a-La19.4Zr17.2O63.4 by ML-r2SCAN+rVV10 (remark: a learned potential made the glass) => mean coordination of the cations 6.6
Pr2O3(100) (Ia-3) on a Sr2TiO4(001) (I4/mmm) substrate by ML-r2SCAN+rVV10 with HSE06 band edges (remark: 4f levels left out) => CBO (Pr2O3 relative to Sr2TiO4) 1.1 eV
CBTS (BaCu2SnS4) [I222] by ML-hybrid DFT (HSE06) => refractive index anisotropy (Δn) 0.16
K4VP2S9 [Pna21] by ML-r2SCAN+rVV10 => estimated band gap volume deformation potential 0.4 eV
La2Ge6SbAsPd12 [P-6m2] by ML-DFT (r2SCAN) => density of states at the Fermi level 0.47 per eV per atom
Ag2HgGeS4 [Pna2_1] by ML-r2SCAN+rVV10 => elastic stiffness constant C13 45 GPa
KCdSn [P6_3/mmc] by ML-DFT (r2SCAN) => unscreened Drude ħω_p 2.7 eV
ZnInGaTeSe3 [P1] by ML-r2SCAN+rVV10 and r2SCAN => maximum thickness-shear-mode (TSM) coupling coefficient k² 1 %
Ba2MgAs2 [Cmc2_1], manganese on the arsenic site by ML-hybrid DFT (HSE06) (remark: further charges may be stable) => trap depth Ec − Et (+/0) 1.0 eV
calcium tellurite (CaTeO3) [Pnma] by ML-r2SCAN shifted to the HSE06 gap => refractive index at 589 nm for light polarized along c 2.0
Li2ZnTiS4 [Pnma], for T = 300 K by ML-DFT (r2SCAN) => thermal-conductivity-weighted median phonon group velocity 2.3 km/s
La2AgCu6 [P-3m1] by ML-DFT (r2SCAN) => resistivity–mean free path product (ρλ) 16 ×10⁻¹⁶ Ω m²
K4TeAu2Br4Cl4 [P-1] by ML-r2SCAN+rVV10 => conduction-band density-of-states effective mass 1.7 m_0
Ba7CuCe2O12 [C2] by ML-r2SCAN+rVV10 => elastic modulus 97 GPa
MgGeP2 [I-42d], (110) surface, from the bulk band edges by ML-r2SCAN+rVV10 => EA 3.8 eV
YGdAg2O2Te2 [P4mm] by ML-r2SCAN shifted to the HSE06 gap => Δn(λ → ∞) 0.04